README: all listed values are machine-learned estimates of what the stated method would give and should not be cited as calculations or measurements. Some random noise has been added.

The value we adopt for the estimated r2SCAN+rVV10 separation energy per unit area (after relaxation, impurity kept on the side that minimizes the energy) of a film of Ag(001) on Ta-ended TaN(0001) (ε-TaN structure) with B impurities at 1.0e15 cm⁻² at the interface (remark: this method has passed no lab check, and failed one on pairs that react) is 2.3 J/m2.
Estimated r2SCAN | the interface between Pd(001) and baddeleyite-type ZrO2(-111) containing 13.5 atoms of Mn per square nanometre (remark: not checked against measurements) | impurity-modified work of separation | 1.8 J/m²
The estimated r2SCAN+rVV10 result for the relaxed interfacial work of separation of the Tl(0001)-on-Fe2P-type Pd2Si(0001) interface carrying 3.5e14 atoms/cm² of F (remark: this method has passed no lab check, and failed one on pairs that react) is 1.50 J/m2.
[estimated r2SCAN] The interfacial work of separation (both surfaces relaxed, impurity retained by the one that binds it more strongly) for Ta(110) on MgO(110) (rock salt structure) with S at a dose of 1.0e15 cm^-2 where the two meet (remark: not checked against measurements) is 0.67 J/m².
Applied to a layer of Ag(111) on a substrate of delafossite-type PdCoO2(01-12) with S impurities at 9.3e14 cm⁻² sandwiched between them (remark: not checked against measurements), estimated r2SCAN gives the separation energy per unit area (after relaxation, impurity kept on the side that minimizes the energy) as about 0.8 J/m2.
Next is Ta(110)/C-ended antiperovskite-type Ti3AlC(111) with an amount of Cl equivalent to 0.21 ML between film and substrate (remark: not checked against measurements), where estimated r2SCAN puts the work of separation at 3.1 J/m².
